amorphous Si34Ge14Te52 / an ML model of a learned potential / mass density (ρ) 4.37 g/cm^3
Ag7AsSe6 (Cm, monoclinic) / ML-r2SCAN / electron effective mass 0.192 m0
NiAl (111)/ZnGa2Te4 (100) Schottky contact / ML-r2SCAN+rVV10 with HSE06 band edges (remark: this method failed a lab check) / electron Schottky barrier 1.05 eV
amorphous Mg25.4Bi17Si2.2O55.4 / ML-r2SCAN+rVV10 (remark: a learned potential made the glass) / Young modulus 76 GPa
Li4Zr3ScTe8 (R3) / ML-r2SCAN / modulus of rigidity (G) 27.7 GPa
ZrZn2O4 (Fd-3m, cubic) / ML-r2SCAN / ε(0) 16.9
InTi2Na2SiNO7 (P-1, triclinic) / ML-DD-r2SCANH with spin-orbit coupling / estimated band gap 5.00 eV
Cu2GaCd4SiS8 (C2/c, monoclinic) / ML-HSE06 / estimated band gap 0.36 eV
KSnH2C3Cl4 (C2/c, monoclinic) / ML-r2SCAN and r2SCAN+rVV10 / high-frequency dielectric constant 3.23
Li2CaO4 (I4_1/a, tetragonal), Ca/Li site exchange, charge: 0 / ML-r2SCAN / energy required to interchange two atoms on nearby lattice sites 1.78 eV
CdLi4Ge2S7 (Cc, monoclinic), (100) face / an ML model of the study of adsorption in HSE06 (starting from r2SCAN's structures) / ΔE_H* (HSE06) 0.87 eV
Tl (0001) contact to single-layer MoSi2N4 / ML-r2SCAN+rVV10 / rigid work of separation 0.33 J m⁻²